# Machine-learning estimates for materials that may not exist (not first-principles results)

Q: What does ML-r2SCAN+rVV10 give for Ba1 Br2 H24 N6 O7 Zr12 [C2, no. 5]?
A: The stiffness coefficient c12 is 41 GPa.